Machine-learning estimates, not calculations

[ML-predicted r²SCAN+rVV10] cubic LaCd(111) on hexagonal Li3P(0001) (remark: this method failed a lab check: work of separation): work of separation = 1.1 J/m²
[ML-predicted r²SCAN+rVV10] tetragonal WB(001) on cubic PaAs(100): work of separation = 2.6 J/m²
[ML-predicted r²SCAN+rVV10] hexagonal Ti(0001) on hexagonal BaAg5(11-21): work of separation = 2.5 J/m²
[ML-predicted r²SCAN+rVV10] cubic LaPb3(111) on trigonal La2O2Se(0001) (remark: this method failed a lab check: work of separation): work of separation = 0.9 J/m²
[ML-predicted r²SCAN+rVV10] Pnma PdGe(111) on Fm-3m CoSi2(111): work of separation = 2.4 J/m²
[ML-predicted r²SCAN+rVV10] cubic ThN(100) on cubic PtAl(100): work of separation = 2.4 J/m²
[ML-predicted r²SCAN+rVV10] I4/mmm In(101) on Pbcn V2C(010): work of separation = 2.8 J/m²
[ML-predicted r²SCAN+rVV10] CuAu(101) on MgF2(110) (rutile structure) (remark: this method failed a lab check: a work of adhesion's change between two substrates): work of separation = 0.6 J/m²
[ML-predicted r²SCAN+rVV10] orthorhombic BaTiO3(100) on tetragonal Cu2CdSnS4(001): work of separation = 0.9 J/m²
[ML-predicted r²SCAN+rVV10] P6422 TaSi2(10-10) on I-42d AgInTe2(110) (remark: this method failed a lab check: work of separation): work of separation = 1.7 J/m²
[ML-predicted r²SCAN+rVV10] cubic ZrIr3(111) on cubic ZrRu(111): work of separation = 4.5 J/m²
[ML-predicted r²SCAN+rVV10] cubic YZn(100) on cubic CsPbCl3(100) (remark: this method failed a lab check: work of separation): work of separation = 1.7 J/m²
[ML-predicted r²SCAN+rVV10] hexagonal Zr(0001) on monoclinic Ga2S3(010) (remark: this method failed a lab check: work of separation): work of separation = 2.3 J/m²
[ML-predicted r²SCAN+rVV10] cubic V3Sb(110) on cubic ZrN(100): work of separation = 3.9 J/m²
[ML-predicted r²SCAN+rVV10] Fm-3m Pt(100) on I-42d AgAlSe2(103) (remark: this method failed a lab check: work of separation): work of separation = 2.3 J/m²
[ML-predicted r²SCAN+rVV10] LaPO4(010)/Mo(110) interface (remark: this method failed a lab check: a work of adhesion's change between two substrates): work of separation = 1 J/m²
[ML-predicted r²SCAN+rVV10] Fddd TiGe2(010) on Fm-3m CsF(100) (remark: this method failed a lab check: work of separation): work of separation = 0.3 J/m²
[ML-predicted r²SCAN+rVV10] cubic AlAs(100) on tetragonal AlInAs2(100) [zincblende (110)]: work of separation = 1.2 J/m²
[ML-predicted r²SCAN+rVV10] P6/mmm YGa2(0001) on R-3m YOF(0001) (remark: this method failed a lab check: work of separation): work of separation = 0.8 J/m²
[ML-predicted r²SCAN+rVV10] tetragonal NbP(103) on cubic YNi2(100): work of separation = 3.3 J/m²
[ML-predicted r²SCAN+rVV10] cubic V(110) on rhombohedral PtCoO2(01-12): work of separation = 4.6 J/m²
[ML-predicted r²SCAN+rVV10] cubic Au(110) on cubic TiRe(100): work of separation = 3.9 J/m²
[ML-predicted r²SCAN+rVV10] cubic TiN(100) on orthorhombic V6Si5(110): work of separation = 2.4 J/m²
[ML-predicted r²SCAN+rVV10] orthorhombic Ca2SnO4(010) on cubic GaP(110): work of separation = 0.9 J/m²